At the ML-r2SCAN+rVV10 level, ZrO₂(110) (polar orthorhombic hafnia structure) with a W(110) overlayer (remark: this method failed a lab check) shows an interfacial work of separation of 2.06 J/m^2.
At the ML-r2SCAN+rVV10 level, CsYAg4I8 (P1) shows a B0 of 14.8 GPa.
According to ML-r2SCAN+rVV10, P6/mmm SrPd5(11-21) on F-43m ZnSe(110) (remark: this method failed a lab check) has an interfacial work of separation of 1.58 J/m^2.
At the ML-r2SCAN+rVV10 level, LaNiPd₃ (I4mm, #107) shows an estimated energy band gap of 0.00 eV.
At the ML-r2SCAN+rVV10 level, the (001) surface of KAg3Se2 (C2/m) shows an E_vac − E_VBM of 2.93 eV.
According to ML-r²SCAN, ZrNi₂Rh (P4/mmm, #123) has a B0 of 198 GPa.
According to ML-HSEsol, CdAlAsS (Pmn2₁, #31) (remark: without LO-TO splitting) has a highest optical phonon frequency at Γ of 426 cm⁻¹.
According to ML-r²SCAN, Tl₆Bi₄Te₃PS₃ (P6₃/mmc, #194) has an estimated energy band gap of 0.00 eV.
At the ML model of the study of a defect (r2SCAN, against HSE06's band edges) level, S on O's site in MgZnO2 (P3m1) (remark: further charges may be stable) shows a formation energy of the defect with the Fermi level at mid-gap, under growth conditions that favour it of 1.06 eV.
At the ML-r²SCAN level, Li₄CaN₂ (I4₁/amd, #141) shows a conduction-band effective mass of 0.34 m0.
At the ML-HSE06, on the structure from r2SCAN level, CdBeSe₂ (Pna2₁, #33) shows a HSE06 electronic dielectric constant of 5.84.
According to ML-GGA-PBEsol, Ti₂Co₃Ga (P3̄m1, #164) has an estimated energy band gap of 0.00 eV.